Estimates for ideal, clean interfaces

According to ML-r2SCAN+rVV10, P-6m2 MoP (0001) deposited on Pnma SrZnO2 (100) (remark: this method failed a lab check: work of separation) has a work of interfacial separation of 2.05 J/m². At the ML-r2SCAN+rVV10 level, F-43m SiC (110) deposited on P3_121 BaZnO2 (10-10) shows a work of interfacial separation of 2.72 J/m².